Rough figures, taken from calculations and perturbed at random

approximate HSE06 predicts that N replacing an O atom next to interstitial F in alpha-quartz SiO2 (remark: N_O–F_i can rearrange into a lower defect; F_i can rearrange into a lower defect) has a defect-pair binding energy for N_O(-1) + F_i(-1) → N_O–F_i(-2) of -1.11 eV.